Machine-learning estimates, not calculations

zinc-blende GaAs, Ge atom occupying a Ga site next to a Li_i interstitial; ML-predicted HSE06; neutral complex dissociation energy -0.08 eV
cuprite Cu2O, Si on Cu's site next to Ti on Cu's site; ML-HSE06; pair binding energy at total charge +2 -0.4 eV